Task: estimate the ML-r2SCAN result for CsLiO (Pnma) (at 300 K).
Answer: median lifetime (heat carriers) 1.43 ps

Task: estimate the ML-r2SCAN+rVV10 result for Ag2La2Te3Se (C2, monoclinic) (absolute temperature 300 K).
Answer: median lifetime (heat carriers) 10.8 ps

Task: estimate the ML-r2SCAN+U result for Mn12PdO4F23 (C2221, orthorhombic) (absolute temperature 300 K).
Answer: median lifetime (heat carriers) 6.3 ps

Q: What does ML-r2SCAN give for Sc6TeSe12 (R-3, rhombohedral) (absolute temperature 300 K)?
A: The median lifetime (heat carriers) is 12.0 ps.

Q: What does ML-r2SCAN+rVV10 give for Ba2CdSe3 (Pnma, orthorhombic) (absolute temperature 300 K)?
A: The median lifetime (heat carriers) is 11.6 ps.

Q: What does ML-r2SCAN give for Pd2V2O7 (R3, rhombohedral) (absolute temperature 300 K)?
A: The median lifetime (heat carriers) is 11.3 ps.

Task: estimate the ML-r2SCAN+rVV10 result for YPaSe4 (C2/m, monoclinic) (absolute temperature 300 K).
Answer: median lifetime (heat carriers) 30.8 ps

Task: estimate the ML-r2SCAN+rVV10 result for Rb3Nb3Pb2Se10S3 (P21) (at 300 K).
Answer: median lifetime (heat carriers) 6.0 ps

Task: estimate the ML-r2SCAN result for BaSrZr2O6 (Cmmm) (at 300 K).
Answer: median lifetime (heat carriers) 1.54 ps

Task: estimate the ML-r2SCAN result for Sc6UO12 (R-3, rhombohedral) (absolute temperature 300 K).
Answer: median lifetime (heat carriers) 10.3 ps

Task: estimate the ML-r2SCAN+rVV10 result for Al4SiTe4S4 (Imm2, orthorhombic) (absolute temperature 300 K).
Answer: median lifetime (heat carriers) 34.3 ps

Task: estimate the ML-r2SCAN result for C10H24N2O2 (P21, monoclinic) (absolute temperature 300 K).
Answer: median lifetime (heat carriers) 4.06 ps